the InAs/GaₓAl₁₋ₓAs (x = 0.5) heterojunction on a (001) InAs₀.₉₃₇₅Sb₀.₀₆₂₅ substrate was studied in ML-HSE06 + SOC (remark: this method failed a lab check), where its hole barrier from the first layer into the second equals -0.09 eV.